Surrogate-model predictions

estimated DFT-HSE06 run on β-Ga₂O₃ (C2/m), complex of C at an interstitial site and Li at an interstitial site (Cᵢ–Liᵢ) finished: binding energy Eb (> 0 is attractive) for Cᵢ× + Liᵢ• → (Cᵢ-Liᵢ)• = 0.44 eV
estimated DFT-HSE06 run on wurtzite ZnO (P6₃mc), complex of a Cu atom occupying a Zn lattice site and a Ge atom occupying a Zn lattice site (Cu_Zn–Ge_Zn) finished: binding energy Eb (> 0 is attractive) for Cu_Zn× + Ge_Zn•• → (Cu_Zn-Ge_Zn)•• = 0.2 eV
ML-predicted DFT-HSE06 run on corundum (Al₂O₃), complex of a Fe atom occupying an Al lattice site and an Al interstitial (Fe_Al–Alᵢ) finished: binding energy Eb (> 0 is attractive) for Fe_Al′ + Alᵢ•• → (Fe_Al-Alᵢ)• = 3 eV
surrogate DFT-HSE06 run on wurtzite AlN (P63mc), Ge on Al's site next to interstitial K finished: binding energy Eb (> 0 is attractive) for Ge_Al′ + Kᵢ• + e⁻ → (Ge_Al-Kᵢ)′ = 1.32 eV
estimated DFT-HSE06 run on 3C-SiC (F4̄3m), complex of a Cl atom occupying a C lattice site and an O atom occupying a C lattice site (Cl_C–O_C) finished: binding energy Eb (> 0 is attractive) for Cl_C• + O_C• → (Cl_C-O_C)•• = 0.64 eV
estimated DFT-HSE06 run on zircon-type HfSiO₄, complex of a Cl atom occupying an O lattice site and Cu at an interstitial site (Cl_O–Cuᵢ) finished: binding energy Eb (> 0 is attractive) for neutral defects = 2.41 eV
estimated DFT-HSE06 run on 2H-WSe₂, complex of a Cd atom occupying a W lattice site and a Mo atom occupying a W lattice site (Cd_W–Mo_W) finished: binding energy Eb (> 0 is attractive) for Cd_W′′′ + Mo_W× → (Cd_W-Mo_W)′′′ = -0.12 eV
estimated DFT-HSE06 run on h-BN (P6₃/mmc), complex of a F atom occupying a N lattice site and Be at an interstitial site (F_N–Beᵢ) finished: binding energy Eb (> 0 is attractive) for F_N′ + Beᵢ× → (F_N-Beᵢ)′ = 3.18 eV
ML-estimated DFT-HSE06 run on beta-Si₃N₄ (P6₃/m), complex of a Ga atom occupying a Si lattice site and a Na atom occupying a Si lattice site (Ga_Si–Na_Si) finished: binding energy Eb (> 0 is attractive) for Fermi energy at the valence band edge = 0.71 eV
ML-predicted DFT-HSE06 run on 2H-MoS₂, complex of a Hf atom occupying a Mo lattice site and a Zn atom occupying a Mo lattice site (Hf_Mo–Zn_Mo) finished: binding energy Eb (> 0 is attractive) for Hf_Mo× + Zn_Mo× → (Hf_Mo-Zn_Mo)× = 0.62 eV
estimated DFT-HSE06 run on monoclinic HfZrO₄ (Pc), complex of a F atom occupying an O lattice site and a Na atom occupying a Hf lattice site (F_O–Na_Hf), an ordered alloy finished: binding energy Eb (> 0 is attractive) for neutral defects = 5.12 eV
ML-DFT-HSE06 run on α-quartz SiO2 (P3221), Se on O's site next to Sn on Si's site finished: binding energy Eb (> 0 is attractive) for Se_O× + Sn_Si′ → (Se_O-Sn_Si)′ = 0.78 eV
ML-DFT-HSE06 run on zinc-blende SiGe (F-43m), B on Si's site next to Ni on Si's site, an ordered alloy finished: binding energy Eb (> 0 is attractive) for B_Si′ + Ni_Si• → (B_Si-Ni_Si)× = 0.28 eV
surrogate DFT-HSE06 run on wurtzite GaN (P63mc), B on Ga's site next to interstitial O finished: binding energy Eb (> 0 is attractive) for B_Ga× + Oᵢ′′ → (B_Ga-Oᵢ)′′ = 0.35 eV
ML-predicted DFT-HSE06 run on ZrSiO4 (I41/amd), O on Zr's site next to interstitial Na finished: binding energy Eb (> 0 is attractive) for O_Zr′ + Naᵢ• → (O_Zr-Naᵢ)× = 1.8 eV
ML-predicted DFT-HSE06 run on rutile TiO2 (P42/mnm), In on Ti's site next to interstitial K finished: binding energy Eb (> 0 is attractive) for In_Ti′ + Kᵢ• → (In_Ti-Kᵢ)× = 0.09 eV